Properties predicted by machine learning for real and hypothetical materials

We ran ML-r2SCAN with HSE06 band edges on Cl on O's site in MgSi4O9 (space group P321) (in the growth that favours it most) (remark: further charges may be stable) and found that its ΔE_f(q = 0) with the Fermi energy at the VBM is 3.7 eV.
When substitutional La on the Sr site in Sr2GaAlSe5 (space group Cmc21, orthorhombic) (in the growth limit that most favours this defect) is calculated with ML-r2SCAN+rVV10 with HSE06 band edges (remark: further charges may be stable), the ΔE_f(q = 0) with the Fermi energy at the VBM is 0.9 eV.